Machine-learning estimates, not calculations

We ran surrogate r²SCAN+rVV10 on NbSe2 (0001)/TiSi2 (010) [Cmcm] and found that its work of separation is 1.9 J/m².
We ran surrogate r²SCAN+rVV10 on Au (100)/hexagonal C (0001) and found that its work of separation is 0.5 J/m².